Estimated by a model fitted to DFT

HfSiO4 (space group I41/amd), Y on Hf's site next to interstitial K; ML-predicted hybrid DFT (HSE06) (remark: shallow levels aren't counted); (+/0) thermodynamic transition level above the valence band edge: 0.06 eV
diamond cubic Si (space group Fd-3m), interstitial Fe next to interstitial Si; estimated hybrid DFT (HSE06) (remark: shallow levels aren't counted); (2+/+) thermodynamic transition level above the valence band edge: 0.15 eV
AlAs (aluminum arsenide), interstitial selenium diffusion, q = 0; ML-predicted DFT (r2SCAN); migration barrier: 1.11 eV
β-Si3N4 (space group P6_3/m, no. 176), Sb_Si–Sn_Si center; estimated hybrid DFT (HSE06) (remark: shallow levels aren't counted); (−/3−) thermodynamic transition level above the valence band edge: 4.57 eV
HfZrO4 (hafnium zirconium oxide) (space group Pc, no. 7), Ta_Hf–K_i center, ordered mixed crystal; estimated hybrid DFT (HSE06) (remark: shallow levels aren't counted); (2+/+) thermodynamic transition level above the valence band edge: 4.45 eV
GaAs (space group F-43m), Hf migration by the interstitial mechanism, zinc-blende, charge 0; ML-estimated hybrid DFT (HSE06); migration barrier: 1.69 eV
InGaZnO4 (indium gallium zinc oxide) (space group P2/m, no. 10), Al_In–Vac_Zn center, ordered mixed crystal; ML-predicted hybrid DFT (HSE06); E_bind (positive if bound) for (Al_In-Vac_Zn)^{2-} from Al_In^{0} + Vac_Zn^{2-}: 0.09 eV
cubic BAs (space group F-43m), Zr on B's site next to Zr on B's site; ML-hybrid DFT (HSE06); E_bind (positive if bound) for (Zr_B-Zr_B)^{2+} from Zr_B^{+} + Zr_B^{+}: -0.33 eV
wurtzite AlN (space group P63mc), Si on Al's site next to interstitial Mn; surrogate hybrid DFT (HSE06) (remark: shallow levels aren't counted); (2+/+) thermodynamic transition level above the valence band edge: 2.58 eV
h-BN (space group P63/mmc), W on B's site next to a vacancy of B; surrogate hybrid DFT (HSE06); E_bind (positive if bound) for (W_B-Vac_B)^{2+} from W_B^{2+} + Vac_B^{0}: 3.37 eV
rhombohedral LaAlO3 (space group R-3c), Be on La's site next to Ti on La's site; ML-predicted hybrid DFT (HSE06); E_bind (positive if bound) for Fermi energy at mid-gap: 0.58 eV
MgO (magnesium oxide), pair made of lithium at an interstitial site and vanadium at an interstitial site; ML-hybrid DFT (HSE06) (remark: shallow levels aren't counted); (2+/+) thermodynamic transition level above the valence band edge: 5.06 eV